Li6Mg3Ti2Ni3As10 [#8], (021) facet by ML-r2SCAN -> work function 4.05 eV
Sr3Hg2As4 [#12], (001) facet by ML-r2SCAN -> work function 3.84 eV